These calculated values have been blurred a little, so none is exact

approximate HSE06 predicts that a complex of the Al-on-Sn substitution and Al occupying one Sn site at nearest-neighbour separation in rutile SnO2 [P42/mnm] has a -1/-2 charge-state transition energy above the VBM of 1.84 eV.

approximate HSE06 gives substitutional F on the O sublattice next to Y at a Hf site in monoclinic HfO2 [P21/c] a +1/0 thermodynamic level (from VBM) of -0.08 eV.